Surrogate-model predictions

ML-HSE06 predicts that V_O-V_Zr in m-zirconium(IV) oxide (remark: shallow levels aren't counted) has a trap depth Ec − Et (+1/0) of 3.62 eV.
ML-predicted HSE06 predicts that a defect pair of a substitutional selenium impurity and the vanadium interstitial in elemental silicon-I (remark: shallow levels aren't counted) has a trap level Et − Ev (+2/+1) of 0.12 eV.